These calculated values have been blurred a little, so none is exact

{"formula": "zinc-blende GaAs", "case": "+2 state of Hf in interstitial configuration, unpaired electrons: 2", "xc": "approximate r2SCAN", "remark": "The search reached its limit of time before it had tried every likely hop, so a lower path is likelier than usual; If the spin changes on the way, to 0 unpaired electrons, the barrier in r2SCAN could be as low as 0.98 eV; If the spin changes on the way, to 0 unpaired electrons, the barrier in HSE06 could be as low as 1.01 eV", "energy barrier for diffusion (excluding formation) (in all three dimensions) [eV]": 1.56}
{"formula": "Sc2O3", "sg": "Ia-3", "case": "vacancy-mediated Ca_Sc (V_Sc partner) in the -4 charge state, bixbyite", "xc": "approximate r2SCAN", "remark": "The guest and the vacancy have formal charges of one sign, so they may repel, and be kept together only by the definition", "migration barrier (in all three dimensions) [eV]": 2.65}
{"formula": "θ-Al2O3", "case": "O-site Cl with an adjacent O vacancy [+1]", "xc": "approximate HSE06", "remark": "At the highest saddle the closed shell isn't the lowest electronic state", "kinetic barrier to long-range diffusion (along [0 1 0]) [eV]": 4.22}
{"formula": "TiO2", "case": "Al_Ti with a neighbouring V_Ti with charge -5, rutile", "xc": "approximate r2SCAN", "remark": "The guest and the vacancy have formal charges of one sign, so they may repel, and be kept together only by the definition", "activation energy for migration (in all three dimensions) [eV]": 1.45}
{"formula": "quartz-type GeO2", "case": "interstitial Br atoms in charge state +1", "xc": "approximate r2SCAN", "migration barrier (along [0 0 1]) [eV]": 0.99}
{"formula": "MgO", "sg": "Fm-3m", "case": "vacancy-mediated S diffusion, rock-salt, on O's site, paired with a vacancy of O, charge +2", "xc": "approximate r2SCAN", "kinetic barrier to long-range diffusion (in all three dimensions) [eV]": 2.43}
{"formula": "LiTaO3", "sg": "R3c", "case": "interstitial Cu in charge state +2, rhombohedral, unpaired electrons: 1", "xc": "approximate r2SCAN", "long-range migration barrier (within the (0 0 1) plane) [eV]": 0.98}
{"formula": "ZrSiO4", "sg": "I41/amd", "case": "Fe in interstitial configuration with charge +3, zircon-type, unpaired electrons: 5", "xc": "approximate r2SCAN", "hopping barrier for long-range diffusion (along [0 0 1]) [eV]": 0.56}
{"formula": "ZnS", "sg": "F-43m", "case": "Ca interstitial, q = +2, zinc-blende", "xc": "approximate HSE06", "kinetic barrier to long-range diffusion (in all three dimensions) [eV]": 0.64}
{"formula": "In2O3", "case": "interstitial Br atoms with charge -1, bixbyite", "xc": "approximate HSE06", "remark": "In r2SCAN a form with the displaced host atom further from the guest, or the host further rearranged, lies up to 0.3 eV below the lowest compact form", "migration energy (in all three dimensions) [eV]": 1.89}
{"formula": "MoS2", "sg": "P63/mmc", "case": "N migration by the interstitial mechanism, bulk 2H, charge -1", "xc": "approximate r2SCAN", "diffusion barrier (within the (0 0 1) plane) [eV]": 2.1}
{"formula": "Y2O3", "sg": "Ia-3", "case": "+2 state of W atom at an interstitial site, bixbyite, unpaired electrons: 2", "xc": "approximate r2SCAN", "migration enthalpy (in all three dimensions) [eV]": 2.1}